Estimates, from a fitted model

# ML-estimated lattice constant c [Å]; ML-estimated formation enthalpy [eV/atom]; ML-estimated thermal conductivity λ [W/(m K)]; ML-estimated highest phonon frequency [meV]; ML-estimated Debye temperature [K]
hexagonal Gd4OCl6 [P6_3mc] | 9.14 -2.54 1.0 53.2 217
LiY2C2 [P4/mbm] | 5.22 -0.39 9 102 387
rhombohedral FeH9C3P6 [R-3] | 8.31 -0.02 3.0 298 283
Pd3GeN [I4/mcm] | 7.04 -0.24 13 66.1 244
tetragonal SrGa11 [I4_1/amd] | 9.91 -0.19 21 29.0 274
CsCuF6 [R-3] | 8.57 -1.66 1.2 75.0 171
tetragonal CdHBr [P4/nmm] | 7.69 -0.49 1.3 165 151
hexagonal Nb0.3Zr0.7B2 [P6/mmm] | 4.390 -1.01 100 101 893
Y0.98Ba0.02OBr [P4/nmm] | 8.32 -3.31 3.4 65.4 266
tetragonal Tl2Cu [I4/mcm] | 5.66 0.09 34 17.4 142
hexagonal LaMg3P3 [P6_3/mmc] | 16.08 -1.07 3.5 42.7 400
tetragonal AgOs0.85Ru0.15F6 [P-4c2] | 10.47 -1.72 1.1 79.2 169
trigonal In2FeAu [P-3m1] | 5.54 -0.07 14 23.4 202
tetragonal LaSbTe2O [P4/nmm] | 12.45 -1.58 1.2 48.9 183
BaCr2Fe2O7 [R32] | 18.20 -2.27 3.6 96.2 430
tetragonal ErIrSi3 [I4mm] | 10.36 -0.79 19 55.6 355